Estimated by a model fitted to DFT

Task: estimate the surrogate r2SCAN+rVV10 result for Nb₅N₆(101̄0) [P6₃/mcm] on a ZnAl₂S₄(100) [Fd3̄m] substrate (remark: this method failed a lab check: work of separation).
Answer: ideal work of separation 1.86 J m-2

Task: estimate the surrogate r2SCAN+rVV10 result for V₅Si₃(100) [I4/mcm] on a Co(101̄1) [P6₃/mmc] substrate.
Answer: ideal work of separation 4.58 J m-2

Q: What does surrogate r2SCAN+rVV10 give for Hf(101̄0) [P6₃/mmc] on a WB₂(0001) [P6₃/mmc] substrate?
A: The ideal work of separation is 6.34 J m-2.

Q: What does surrogate r2SCAN+rVV10 give for Cmcm ScGe(111) on P42/mnm TiO2(100) (remark: this method failed a lab check: work of separation)?
A: The ideal work of separation is 1.18 J m-2.

Q: What does surrogate r2SCAN+rVV10 give for Ag₂SO₄(011) [Fddd] on a CuInSe₂(110) [I4̄2d] substrate?
A: The ideal work of separation is 0.84 J m-2.

Task: estimate the surrogate r2SCAN+rVV10 result for V₃Sb(110) [Pm3̄n] on a CaAg(001) [Cmcm] substrate.
Answer: ideal work of separation 2.4 J m-2

Task: estimate the surrogate r2SCAN+rVV10 result for AgMg(110) bonded to HfSi(210) (remark: this method has passed no lab check, and failed one on pairs that react).
Answer: ideal work of separation 2.14 J m-2

Q: What does surrogate r2SCAN+rVV10 give for P63/mmc Re(10-10) on P213 CoSi(110)?
A: The ideal work of separation is 4.22 J m-2.

Q: What does surrogate r2SCAN+rVV10 give for LaOF(001) [P4/nmm] on an AlP(110) [F4̄3m] substrate?
A: The ideal work of separation is 1.49 J m-2.

Q: What does surrogate r2SCAN+rVV10 give for CoGa₃(001) [P4₂/mnm] on an InAs(100) [F4̄3m] substrate (remark: this method failed a lab check: work of separation)?
A: The ideal work of separation is 2.14 J m-2.

Q: What does surrogate r2SCAN+rVV10 give for Sr(001) bonded to ZnTiO₃(101̄4) (remark: this method failed a lab check: a work of adhesion's change between two substrates)?
A: The ideal work of separation is 1.49 J m-2.

Task: estimate the surrogate r2SCAN+rVV10 result for TiH₂(101) [I4/mmm] on a Ti₃AlC(100) [Pm3̄m] substrate.
Answer: ideal work of separation 2.82 J m-2

Q: What does surrogate r2SCAN+rVV10 give for Li(110) on Mo-ended MoB2(0001) (rhombohedral MoB2 structure) (remark: this method has passed no lab check, and failed one on pairs that react)?
A: The ideal work of separation is 2.08 J m-2.

Task: estimate the surrogate r2SCAN+rVV10 result for Y₄C₅(010) [Pbam] on a TbZn(110) [Pm3̄m] substrate.
Answer: ideal work of separation 2.44 J m-2

Task: estimate the surrogate r2SCAN+rVV10 result for P63/mmc Nb2GaC(0001) on P63/mmc WB2(0001).
Answer: ideal work of separation 6.45 J m-2

Q: What does surrogate r2SCAN+rVV10 give for Ca₃Ti₂O₇(100) [Cmc2₁] on a CuScO₂(112̄0) [P6₃/mmc] substrate?
A: The ideal work of separation is 1.59 J m-2.

Task: estimate the surrogate r2SCAN+rVV10 result for Fm-3m CdF2(111) on P-3m1 Ba5Nb4O15(0001).
Answer: ideal work of separation 0.56 J m-2

Q: What does surrogate r2SCAN+rVV10 give for P-3m1 MgCl2(0001) on R-3m Bi2Te2S(0001)?
A: The ideal work of separation is 0.18 J m-2.

Task: estimate the surrogate r2SCAN+rVV10 result for NdCd(100) [Pm3̄m] on a Zr(101̄0) [P6₃/mmc] substrate.
Answer: ideal work of separation 2.52 J m-2

Q: What does surrogate r2SCAN+rVV10 give for SnO₂(100) [P4₂/mnm] on a PtS(110) [P4₂/mmc] substrate?
A: The ideal work of separation is 1.12 J m-2.

Task: estimate the surrogate r2SCAN+rVV10 result for NaN₃(011̄2) [R3̄m] on a Cu₂ZnSnS₄(100) [I4̄] substrate.
Answer: ideal work of separation 0.21 J m-2

Q: What does surrogate r2SCAN+rVV10 give for Mo₃B₂(110) [P4/mbm] on a CaCl₂(110) [Pnnm] substrate (remark: this method failed a lab check: work of separation)?
A: The ideal work of separation is 0.72 J m-2.

Task: estimate the surrogate r2SCAN+rVV10 result for Fm-3m Rh(100) on P21/c LaTaO4(100) (remark: this method failed a lab check: work of separation).
Answer: ideal work of separation 1.39 J m-2

Task: estimate the surrogate r2SCAN+rVV10 result for LaTaO₄(100) [P2₁/c] on a CdF₂(110) [Fm3̄m] substrate.
Answer: ideal work of separation 1.96 J m-2